{"compound": "CaCu5-type YNi5", "system": "Ni–Y exchange defect, charge: 0", "method": "ML-r²SCAN", "antisite pair formation energy (nearby sites) [eV]": 3.86}
{"compound": "Y3As2Te", "space_group": "I4/mmm, No. 139", "system": "Te–Y exchange defect, charge: 0", "method": "ML-r²SCAN", "antisite pair formation energy (nearby sites) [eV]": 7.22}